However they are worded, all statements below give machine-learned estimates of the named method's results, not calculations or measurements. Some random noise has been added.

Note on a defect pair of a Zr interstitial and O-site Se in cubic yttria (Ia3̄, no. 206): binding energy for neutral pair from neutral constituents (positive means attraction) with ML-HSE06 hybrid DFT is 0.2 eV.
ML-HSE06 hybrid DFT binding energy (positive if they attract) (between neutral defects) for N on Ge's site next to interstitial Mn in diamond-cubic Ge (Fd-3m): 3.25 eV.
Our ML-r2SCAN+rVV10 estimate of the relaxed adhesion energy (work per area to split the interface, minimized over which surface keeps the impurity) for LiF(001) covered first with 9.0 fluorine atoms per square nanometre and then with In(101) (remark: this method failed a lab check: a work of adhesion's change between two substrates) is about 0.4 J m⁻².
As for a single sulfur interstitial at the interface that Ge(110) forms with Pt (fcc) (remark: an idealized interface), the segregation energy per atom (most stable interface position minus a position inside the semiconductor) with ML-r2SCAN meta-GGA comes out at about -3.01 eV.
Result for the indium–lithium complex (In_Si–Li_Si) in Si, ML-HSE06 hybrid DFT level, binding energy of the complex (neutral pair from neutral constituents, positive if bound): 1.6 eV.
When In(101) bonded to Al-ended LiAlO₂(101) with nitrogen at 4.8 atoms per nm² in between (remark: this method failed a lab check: a work of adhesion's change between two substrates) is treated with ML-r2SCAN+rVV10, the relaxed interfacial work of separation is about 1.9 J m⁻².
If you need the minimum segregation energy (interface minus semiconductor interior, at the most favourable site) for the tantalum interstitial at the Y/Ge(111) interface (remark: an idealized interface), ML-r2SCAN meta-GGA gives -1.79 eV.
Checked the ML-r2SCAN meta-GGA relaxed separation energy per unit area for the Cd(0001)-on-B-ended AlB₂(0001) interface carrying a sheet density of 1.3e15 titanium atoms per cm² (remark: not checked against measurements) and got 2.67 J m⁻².
The ML-r2SCAN meta-GGA result for the relaxed work of separation (cost per unit area of detaching the film, with the impurity on the more favourable face) of the TiN(001)/Nb₂O₅(111) boundary decorated with boron at a dose of 1.3e15 cm^-2 (remark: not checked against measurements) is 0.6 J m⁻².
If ML-HSE06 hybrid DFT is used for the Ag$_{\mathrm{Ga}}$–Va$_{\mathrm{As}}$ complex in GaAs, the resulting binding energy (positive if they attract) (between neutral defects) is 2.14 eV.
System: one aluminum atom in an interstitial position bound to the BiV complex in diamond cubic Si (Fd-3m); functional: ML-HSE06 hybrid DFT; incremental binding energy (separate cluster and interstitial minus the combined complex, all neutral): 5.0 eV.
At the ML-HSE06 hybrid DFT level, the binding energy of the complex (neutral pair from neutral constituents, energy released on pairing) for a defect pair of a chromium interstitial defect and an aluminum interstitial defect in zinc-blende ZnS is about 1.8 eV.
In the ML-r2SCAN meta-GGA description of interstitial molybdenum at the buried interface of Pt₃In-covered Si(110) (remark: an idealized interface), the segregation energy (best interface site versus semiconductor bulk, negative values favour pile-up) is -2.3 eV.
Using ML-r2SCAN meta-GGA, we find that the best-site segregation energy (interface minus semiconductor interior) for an interface between HfO₁.₂₂N₀.₅₂ and SiGe(001) containing carbon on a host lattice site (remark: an idealized interface; a learned potential made the glass) is -1.0 eV.
With ML-HSE06 hybrid DFT, the binding energy (positive if they attract) (between neutral defects) for Sb_O-Sr_Cu in cuprous oxide (Cu2O) (Pn-3m, No. 224) is about 0.67 eV.
For a complex of the aluminum adatom and an extra zinc atom on the monolayer at nearest-neighbour separation in 1L-WS₂, ML-HSE06 hybrid DFT gives the binding energy (drop in energy from two distant neutral defects to one neutral pair) as 1.8 eV.
